Properties predicted by machine learning for known or invented materials (not first-principles results).

compound	symmetry	system	theory	result
Ti2Pt2InBi	I-42d	-	ML-r2SCAN shifted to the HSE06 gap+SOC	optical birefringence (λ → ∞) 0.016
Ra<sub>2</sub>MgAs<sub>2</sub>	Cmc2<sub>1</sub>	300 K	ML-r2SCAN+rVV10	frequency ω at which the normalized cumulative κ<sub>L</sub> reaches 50% 29 cm^-1